Estimates for ideal, clean interfaces

When Fm-3m YH2(111) on Cmcm InVO4(010) is calculated with ML-estimated r²SCAN+rVV10 (remark: this method failed a lab check: work of separation), the work of separation is 2 J/m².

We ran ML-estimated r²SCAN+rVV10 on Pnma Pt$_3$Ge$_2$(100) grown on Fm$\bar{3}$m lead fluoride (111) (remark: this method failed a lab check: work of separation) and found that its work of separation is 0.7 J/m².